Approximate values: calculated results with some random noise added.

As for the tetragonal InGaP2 (100) [zincblende (110)]/rock-salt MgO (100) interface, the CBO (InGaP2 relative to MgO) with approximate r²SCAN+rVV10 with HSE06 band edges comes out at about -2.80 eV.
Estimated energy of segregation to the interface from within In0.5Al0.5As for substitutional Sc on the Al, Ga or In site at the In0.5Al0.5As/In0.5Ga0.5As(001) heterointerface (1.44×10¹⁴ cm⁻²) (approximate r²SCAN): 0.0 eV.
We report the approximate HSE 3D migration energy barrier Em for germanium interstitial migration in magnesium oxide (Fm-3m, rock-salt, q=+2) as 1.7 eV.
For antimony interstitial migration in YAG (Ia-3d, garnet, q=-1) (remark: In r2SCAN a form with the displaced host atom further from the guest, or the host further rearranged, lies up to 0.4 eV below the lowest compact form; The lowest form's or the saddle's largest moves, in the smaller cell and then in HSE06, add up to over 0.8 Å, so HSE06's value is less sure), approximate r²SCAN gives the 3D migration energy barrier Em as about 0.24 eV.
The value we adopt for the approximate HSE metastable (+/2+) charge transition level below the CBM of the complex formed by a nitrogen substitutional on carbon and an interstitial fluorine atom in 4H-silicon carbide is about 2.15 eV.
Within approximate r²SCAN, the work of separation W_sep without relaxation for a crystalline Mo3Hf/a-Al2O3 stack (remark: a learned potential made the glass) comes to 3.74 J/m^2.
The approximate r²SCAN (VASP, on a learned potential's structure, cutoff ev: 450, mesh ang: 32, semicore: True) number for the E_seg per defect of Σ7(123) Mo GB (form 2) + C_i (site 1) + C_Mo (tight site) is -1.85 eV.
With approximate r²SCAN+rVV10 with HSE06 band edges, the CBO (HfSe2 relative to PtS2) for the 2D heterostructure HfSe2/PtS2 is about -0.54 eV.
Property: shift in the Schottky barrier for electrons; system: As for Si in plane 5 (site 1, with 4 Si as neighbours) at a contact of amorphous Ti0.50Si0.50 on Si, wide sample 1; approximate r²SCAN (VASP, unrelaxed) value: about -0.4 eV.
Evaluating the CBO (BiTeI relative to Cu2WS4) for the 2D heterostructure BiTeI/Cu2WS4 with approximate r²SCAN+rVV10 with HSE06 band edges gives about -0.93 eV.
Here the energy of segregation to the interface from within Si0.5Ge0.5 for substitutional Al on Ge or Si sites at the Si0.5Ge0.5/Si(110) interface (1.19×10¹⁴ cm⁻²) (remark: the alloy is an ordered stand-in) is given by approximate r²SCAN as about 0.0 eV.
